Surrogate-model predictions for known or invented materials (not calculations):

With ML-HSE06 with spin–orbit coupling, we obtain for InxAl1−xAs (x = 0.125)/GaAs, strained to GaAs0.9375Sb0.0625 (001) (remark: this method failed a lab check) a conduction band lineup (GaAs measured from In0.125Al0.875As) of -0.2 eV.
Calculations on InxAl1−xAs (x = 0.9375)/InxGa1−xP (x = 0.75), strained to GaSb (001) with ML-HSE06 with spin–orbit coupling (remark: this method failed a lab check) yield a conduction band lineup (In0.75Ga0.25P measured from In0.9375Al0.0625As) of 0.4 eV.
With ML-HSE06 with spin–orbit coupling, we obtain for InxGa1−xN (x = 0.3125)/InxAl1−xN (x = 0.1875), strained to Al0.1875Ga0.8125N (10−10) (remark: this method failed a lab check) a conduction band lineup (In0.1875Al0.8125N measured from In0.3125Ga0.6875N) of 1.0 eV.
Calculations on Si1−xSnx (x = 0.03125)/Si1−xGex (x = 0.5), strained to Ge (110) with ML-HSE06 with spin–orbit coupling (remark: this method failed a lab check) yield a conduction band lineup (Si0.5Ge0.5 measured from Si0.96875Sn0.03125) of 0.3 eV.